Learned estimates of DFT results for known or invented materials.

crystal & symmetry & method & result \\
\hline
monolayer WSi2N4 on HfSiS & - & ML-r2SCAN+rVV10 & unrelaxed work of adhesion 0.32 J/m2 \\
Ti2InGaCu6Ge2 & P-6m2 & ML-r2SCAN meta-GGA & bulk modulus B0 133 GPa \\